# Approximate values from a learned model for known or invented materials (not simulated directly)

When the N$_\text{O}$ defect in orthorhombic antiperovskite Sr$_{3}$SiO is calculated with ML-r2SCAN+rVV10 with HSE06 band edges (remark: further charges may be stable), the transition level above valence band (0/-1) is 0.01 eV.
We ran ML-r2SCAN+rVV10 with HSE06 band edges on the Br$_\text{S}$ defect in GaS (gallium monosulfide) [P6$_{3}$/mmc] (remark: further charges may be stable) and found that its transition level above valence band (0/-1) is 1.87 eV.
We ran ML-DD-RSH-CAM on the N$_\text{O}$ defect in Ba(BrO$_{3}$)$_{2}$·H$_{2}$O [C2/c] (remark: further charges may be stable) and found that its transition level above valence band (0/-1) is 4.22 eV.
When the V$_\text{P}$ defect in AlGa$_{3}$P$_{4}$ [Cm] is calculated with ML-r2SCAN with HSE06 band edges (remark: further charges may be stable), the transition level above valence band (0/-1) is 1.30 eV.
We ran ML-r2SCAN+rVV10 with HSE06 band edges on As on Se's site in TlSbP2Se6 [P21] (remark: further charges may be stable) and found that its transition level above valence band (0/-1) is 0.65 eV.
When the V$_\text{Np}$ defect in Pu$_{2}$NpK$_{3}$Se$_{6}$ [C2/m] is calculated with ML-r2SCAN+rVV10 with HSE06 band edges (remark: further charges may be stable), the transition level above valence band (0/-1) is 0.46 eV.
When the V$_\text{O}$ defect in C$_{3}$H$_{3}$O$_{3}$N$_{3}$ [C2/c] is calculated with ML-DFT-HSE06 (remark: further charges may be stable), the transition level above valence band (0/-1) is 4.78 eV.
When the H$_\text{i}$ defect in PdGeS$_{3}$ [C2/m] is calculated with ML-DD-RSH-CAM (remark: further charges may be stable), the transition level above valence band (0/-1) is 2.32 eV.
We ran ML-r2SCAN with HSE06 band edges on the N$_\text{Li}$ defect in AlCaLiN$_{2}$ [P2$_{1}$/c] (remark: further charges may be stable) and found that its transition level above valence band (0/-1) is 1.97 eV.
We ran ML-r2SCAN with HSE06 band edges on the As$_\text{Ge}$ defect in BeGeAs$_{2}$ [I$\bar{4}$2d] (remark: further charges may be stable) and found that its transition level above valence band (0/-1) is 1.20 eV.
We ran ML-r2SCAN with HSE06 band edges on F vacancy in FeAlF6 [R-3] (remark: further charges may be stable) and found that its transition level above valence band (0/-1) is 5.53 eV.
When the Co$_\text{Mg}$ defect in NbMg$_{2}$LaN$_{4}$ [Pmn2$_{1}$] is calculated with ML-DD-RSH-CAM (remark: further charges may be stable), the transition level above valence band (0/-1) is 3.37 eV.
We ran ML-DFT-HSE06 on the S$_\text{N}$ defect in Ba$_{2}$Si$_{5}$N$_{8}$ [Pmn2$_{1}$] (remark: further charges may be stable) and found that its transition level above valence band (0/-1) is 3.86 eV.
We ran ML-r2SCAN+rVV10 with HSE06 band edges on the Hg$_\text{Sn}$ defect in SnHgNaRbTe$_{4}$ [C2] (remark: further charges may be stable) and found that its transition level above valence band (0/-1) is 0.51 eV.
We ran ML-r2SCAN with HSE06 band edges on the Ge$_\text{P}$ defect in chalcopyrite magnesium germanium diphosphide (remark: further charges may be stable) and found that its transition level above valence band (0/-1) is 1.06 eV.
We ran ML-DFT-HSE06 on the As$_\text{Se}$ defect in Ga$_{2}$BaSe$_{4}$ [Fddd] (remark: further charges may be stable) and found that its transition level above valence band (0/-1) is 1.22 eV.
When Mg on Al's site in PKU-5 (Al4B6O15) is calculated with ML-r2SCAN with HSE06 band edges (remark: further charges may be stable), the transition level above valence band (0/-1) is 1.91 eV.
When the Ga$_\text{Ti}$ defect in Sn$_{7}$TiO$_{16}$ [Immm] is calculated with ML-DFT-HSE06 (remark: further charges may be stable), the transition level above valence band (0/-1) is 0.50 eV.
We ran ML-DD-RSH-CAM on the Ti$_\text{Si}$ defect in YBaKSi$_{2}$O$_{7}$ [P2$_{1}$/c] (remark: further charges may be stable) and found that its transition level above valence band (0/-1) is 6.74 eV.
We ran ML-r2SCAN+rVV10 with HSE06 band edges on the N$_\text{Te}$ defect in GaInCuAgTe$_{4}$ [I$\bar{4}$] (remark: further charges may be stable) and found that its transition level above valence band (0/-1) is 0.02 eV.
We ran ML-r2SCAN with HSE06 band edges on interstitial O in Ba3P2O6 [P-1] (remark: further charges may be stable) and found that its transition level above valence band (0/-1) is 1.54 eV.
When the H$_\text{i}$ defect in CdCu$_{2}$GeSe$_{3}$S [Cm] is calculated with ML-DFT-HSE06 (remark: further charges may be stable), the transition level above valence band (0/-1) is 1.09 eV.
When the V$_\text{O}$ defect in ThTeO$_{5}$ [C2/c] is calculated with ML-DD-RSH-CAM (remark: further charges may be stable), the transition level above valence band (0/-1) is 4.36 eV.
We ran ML-DFT-HSE06 on the Al$_\text{Sn}$ defect in BaSnP$_{2}$O$_{8}$ [C2/c] (remark: further charges may be stable) and found that its transition level above valence band (0/-1) is 0.90 eV.
When the N$_\text{O}$ defect in SnLa$_{2}$CaO$_{6}$ [R3] is calculated with ML-r2SCAN with HSE06 band edges (remark: further charges may be stable), the transition level above valence band (0/-1) is 2.22 eV.
When the Cu$_\text{Mg}$ defect in MgO (magnesia) is calculated with ML-DFT-HSE06 (remark: further charges may be stable), the transition level above valence band (0/-1) is 3.75 eV.
We ran ML-r2SCAN with HSE06 band edges on the V$_\text{O}$ defect in La$_{2}$P$_{4}$O$_{13}$ (lanthanum tetraphosphate) [C222$_{1}$] (remark: further charges may be stable) and found that its transition level above valence band (0/-1) is 6.12 eV.
We ran ML-r2SCAN with HSE06 band edges on Li vacancy in Na3LiTl2S3 [P21] (remark: further charges may be stable) and found that its transition level above valence band (0/-1) is 0.32 eV.
We ran ML-DFT-HSE06 on the W$_\text{B}$ defect in BSbS$_{4}$ [P$\bar{4}$m2] (remark: further charges may be stable) and found that its transition level above valence band (0/-1) is 1.24 eV.
When the H$_\text{i}$ defect in In$_{2}$BiO$_{4}$ [P4/nnc] is calculated with ML-DD-RSH-CAM (remark: further charges may be stable), the transition level above valence band (0/-1) is 2.69 eV.
When the V$_\text{Ag}$ defect in AlAg$_{2}$BSe$_{4}$ [P2/m] is calculated with ML-DFT-HSE06 (remark: further charges may be stable), the transition level above valence band (0/-1) is 0.05 eV.